diamond(111)–Au5Sn interface / ML-r2SCAN / interface energy 3.56 J/m²
AlSb(001)–MnSb interface / ML-r2SCAN / interface energy 1.63 J/m²
InAlP2(110)–Sc3RuC4 interface / ML-r2SCAN / interface energy -0.19 J/m²
SiGe(110)–ReB2 interface / ML-r2SCAN / interface energy 2.40 J/m²
c-BN(001)–Nb interface / ML-r2SCAN / interface energy 3.11 J/m²
Y3Ge5 on H-terminated diamond(110) / ML-r2SCAN / interface energy 0.15 J/m²
GaSb(100)–Nb interface / ML-r2SCAN / interface energy 0.48 J/m²
WRh3 on AlGaAs2(110) / ML-r2SCAN / interface energy 0.67 J/m²
ZnTe(001)–Tb interface / ML-r2SCAN / interface energy -2.08 J/m²
RuGa on AlN(10-10) / ML-r2SCAN / interface energy 2.20 J/m²
CdZnTe2(110)–NbNi3 interface / ML-r2SCAN / interface energy 1.14 J/m²
Ge(111)–ZrSi2 interface / ML-r2SCAN / interface energy 0.55 J/m²
ZnO(0001)–VAu2 interface / ML-r2SCAN / interface energy -0.05 J/m²
O-terminated diamond(100)–AuZn interface / ML-r2SCAN / interface energy -1.97 J/m²
SiGe(100)–ZrOs interface / ML-r2SCAN / interface energy 0.71 J/m²
Si(100)–CoAl interface / ML-r2SCAN / interface energy 0.96 J/m²
InAlP2(001)–WC interface / ML-r2SCAN / interface energy 2.26 J/m²
LaTe on β-Ga2O3(-201) / ML-r2SCAN / interface energy -2.67 J/m²
GaP(110)–VCoSi interface / ML-r2SCAN / interface energy 1.61 J/m²
ZnTe(001)–Gd3Si5 interface / ML-r2SCAN / interface energy -0.02 J/m²
Ga2AsSb(110)–Y5Ge3 interface / ML-r2SCAN / interface energy -0.68 J/m²
BeTe(110)–PdSi interface / ML-r2SCAN / interface energy 0.98 J/m²
AlP(001)–HfGa3 interface / ML-r2SCAN / interface energy 0.98 J/m²
TaRu on ZnSe(001) / ML-r2SCAN / interface energy 0.79 J/m²